P42/mnm MgTa2O6(101) on I41/amd NbBO4(110)
functional: ML-r²SCAN+rVV10 with HSE06 band edges
valence offset (film less substrate): 0.30 eV